{"compound": "Ca2C", "space_group": "Fm-3m", "system": "neutral vacant C site, C-rich conditions", "method": "ML-r2SCAN meta-GGA", "energy of formation [eV]": 0.91}
{"compound": "NiNb2Ge2", "space_group": "C2/m", "system": "neutral vacant Ni site, Ni-rich conditions", "method": "ML-r2SCAN meta-GGA", "energy of formation [eV]": 0.99}
{"compound": "Hf2ScN3", "space_group": "C2/m", "system": "neutral vacant N site, N-rich conditions", "method": "ML-r2SCAN meta-GGA", "energy of formation [eV]": 4.15}
{"compound": "Os25Hf19Si11", "space_group": "I4", "system": "neutral vacant Si site, Si-rich conditions", "method": "ML-r2SCAN meta-GGA", "energy of formation [eV]": 3.53}
{"compound": "Tl3Er3Te4S2", "space_group": "R-3m", "system": "neutral vacant Te site, Te-rich conditions", "method": "ML-r2SCAN meta-GGA", "energy of formation [eV]": 3.08}
{"compound": "GaTiSi", "space_group": "F-43m", "system": "neutral vacant Ga site, Ga-rich conditions", "method": "ML-r2SCAN meta-GGA", "energy of formation [eV]": 0.35}
{"compound": "Mn3Si", "space_group": "I-4", "system": "neutral vacant Si site, Si-rich conditions", "method": "ML-r2SCAN meta-GGA", "energy of formation [eV]": 2.47}
{"compound": "Rh6NiFe", "space_group": "P4/mmm", "system": "neutral vacant Rh site, Rh-rich conditions", "method": "ML-r2SCAN meta-GGA", "energy of formation [eV]": 1.74}
{"compound": "PdSrF5", "space_group": "C2/c", "system": "neutral vacant Sr site, Sr-rich conditions", "method": "ML-r2SCAN meta-GGA", "energy of formation [eV]": 11.36}
{"compound": "Os3LuB2", "space_group": "P6/mmm", "system": "neutral vacant Os site, Os-rich conditions", "method": "ML-r2SCAN meta-GGA", "energy of formation [eV]": 1.60}
{"compound": "rock-salt SiTe", "system": "neutral vacant Si site, Si-rich conditions", "method": "ML-r²SCAN+rVV10", "energy of formation [eV]": -0.77}
{"compound": "Pt3NiSi4", "space_group": "Pm", "system": "neutral vacant Pt site, Pt-rich conditions", "method": "ML-r2SCAN meta-GGA", "energy of formation [eV]": 1.96}
{"compound": "RuZrSr2O6", "space_group": "I4/m", "system": "neutral vacant Sr site, Sr-rich conditions", "method": "ML-r2SCAN meta-GGA", "energy of formation [eV]": 5.79}
{"compound": "GaInSeS2", "space_group": "Cmc2_1", "system": "neutral vacant Se site, Se-rich conditions", "method": "ML-r2SCAN meta-GGA", "energy of formation [eV]": 2.55}
{"compound": "TaHfPN", "space_group": "P6_3/mmc", "system": "neutral vacant Ta site, Ta-rich conditions", "method": "ML-r2SCAN meta-GGA", "energy of formation [eV]": 0.96}
{"compound": "CrSbS3", "space_group": "Pnma", "system": "neutral vacant Sb site, Sb-rich conditions", "method": "ML-r²SCAN+rVV10", "energy of formation [eV]": 2.48}